OsPd on amorphous SiO2 by ML-r2SCAN meta-GGA (remark: a learned potential made the glass) → unrelaxed work of separation 0.4 J/m²
crystalline Sc$_{3}$Ca/ZrO$_{2}$, with 4.5 O/nm² at the interface by ML-r2SCAN meta-GGA (remark: a learned potential made the glass) → unrelaxed work of separation 4.4 J/m²
RhSc/HfO$_{2}$ by ML-r2SCAN meta-GGA (remark: a learned potential made the glass) → unrelaxed work of separation 3.4 J/m²
Au$_{3}$Nb/HfO$_{2}$, with 2 O/nm² at the interface by ML-r2SCAN meta-GGA (remark: a learned potential made the glass) → unrelaxed work of separation 2.2 J/m²